ML-r2SCAN+rVV10 predicts that orthorhombic Ba5Sb2O2 (No. 46) has a predicted least direct gap slope with log volume of 0.07 eV. ML-DFT-r2SCAN predicts that hexagonal YAuLi (No. 189) has a unscreened plasma energy of free electrons of 3.54 eV. ML-DFT-r2SCAN predicts that triclinic CaNbP5Rh2O19 (No. 2) (temp. 300 K) has a heat capacity weighted anharmonic linewidth percent of frequency of 2.85. ML-DFT-r2SCAN gives tetragonal Lu2ReGe (No. 131) a magnetisation of 0.021 T.